Estimates, from a fitted model

# ML-estimated total thermal conductivity [W/(m K)]; ML-estimated θ_D [kelvins]; ML-estimated volume per atom [Å³]
Ba₇B₃.₄Sc₀.₆Se₁₃ (space group C2/c, No. 15): 0.80 186 29.0
Ca₂TiO₄: 3.25 612 12.30
Ce4YRu2 (space group C2/c): 0.87 157 26.9
HoZn₉P₇: 2.78 358 18.52
K2P4O7 (space group C2/c): 2.63 284 16.65
Be₀.₆₆Mn₀.₃₄O (space group F-43m, No. 216): 11.4 770 8.78
YbIG (Yb₃Fe₅O₁₂): 5.3 479 11.74
S₂O: 3.87 192 22.0